Estimates, from a fitted model

Columns: ML-estimated fundamental gap [electron volts]; ML-estimated maximum zone-centre phonon frequency [cm-1]; ML-estimated heat of formation [eV/atom]; ML-estimated thermal conductivity [W/(m K)]
CaTiTeO5: 3.4 831 -2.57 1.81
ordered KSe₀.₅S₁.₅: 2.3 440 -0.83 0.88
Sr₂Ni₀.₉₇Ca₀.₀₃MoO₆: 2.1 826 -2.52 2.75
CeFe₃.₆Co₀.₄P₁₂: 0.11 506 -0.64 12.0
KRbSeO₃: 4.9 786 -1.67 0.97
YMgOS: 2.3 450 -2.63 18.3
Ga₄GeSe₇: 2.5 302 -0.69 1.25
KYCdSe₃: 2.6 219 -1.54 1.28
KCu₅(PS₄)₂: 2.5 544 -0.51 1.00
Ca₀.₇₂Cd₀.₂₈O (#225): 4.1 418 -2.75 6.8
Rb3Li(MoO4)2: 4.6 936 -2.23 1.38
Cs₂S₅Sn₂ (#15): 2.6 384 -0.94 0.83
SrZnGeS₄: 3.4 438 -1.22 1.46
P31m Yb2FeO3F2: 3.5 636 -3.34 3.62
Ni₀.₁₅Mg₀.₈₅H₂ (#139): 3.0 1772 -0.21 4.48
K₂.₄Rb₀.₆LaBr₆: 5.1 185 -2.13 0.60
Cs₂WSe₄: 2.0 323 -0.95 0.74
La₂ZnCdS₅ (#140): 2.6 366 -1.75 1.09
Ce₀.₀₂La₀.₉₈FeO₃: 2.1 651 -2.87 5.4
ZnAgAsS4: 2.1 407 -0.36 0.92
AgGa₃Sb₂Se₂: 0.69 249 -0.36 2.02
Ba₂CuSi₂S₇: 3.0 624 -1.45 1.01
Li₅DyS₄: 3.5 411 -1.74 2.97
SrSm₂S₄: 2.8 307 -2.39 1.66
Ni(AuO)₂: 0.9 610 -0.44 9.7
CsAuI₂.₈₅F₀.₁₅: 1.1 214 -0.79 0.444
AlSe₂: 2.1 421 -0.86 2.28
Ba2Be3Zn7Si2Se16: 3.0 560 -1.03 1.03
F₆Ir₀.₀₆LiRu₀.₉₄: 2.2 671 -2.24 2.02
K₃P₂Br₉ (#164): 2.7 356 -1.10 0.54
Li₂TeBr₆: 2.5 269 -1.01 0.55
TmRb2KCl6: 6.8 287 -2.45 1.02